crystal, space group, functional, real relative permittivity (n² − k²) at 633 nm
Sc5TiZn6, Cmmm, ML-r²SCAN, 2
Zr2B3C2, "Cmmm, no. 65", ML-r²SCAN, 3